# Properties predicted by machine learning for materials that may not exist (not first-principles results)

Task: estimate the ML-r²SCAN result for amorphous Ta59Ga25Hf16 oxide (remark: a learned potential made the glass).
Answer: static relative permittivity εr 15.8

Task: estimate the ML-HSE result for Cu2HgO3 in Cc, monoclinic.
Answer: estimated band gap Eg 1.83 eV

Q: What does ML-r²SCAN+rVV10 give for Si0.67Mg0.17Zr0.16O1.22N0.41 glass (remark: a learned potential made the glass)?
A: The elastic modulus (E) is 115 GPa.

Q: What does ML-r²SCAN+D3 give for Ge31Se31As21Te17 glass (remark: a learned potential made the glass)?
A: The E_form is -0.02 eV per atom.

Q: What does ML-r²SCAN give for Ca2N6NiPt2Sr4 in P42/nnm, tetragonal?
A: The elastic shear modulus is 46.9 GPa.

Task: estimate the ML-r²SCAN+rVV10 with HSE06 band edges result for the ZrSiTe/1L GaS contact (remark: this method failed a lab check).
Answer: electron injection barrier 1.33 eV

Q: What does ML-r²SCAN give for AgGa5Mn4 in P4/mmm, tetragonal?
A: The unscreened plasma frequency is 3.99 eV.

Q: What does ML-r²SCAN give for GeO5Sc2 in Pnma, orthorhombic (300 K)?
A: The lattice contribution to thermal conductivity in the isotopically pure limit is 5.8 W/(m K).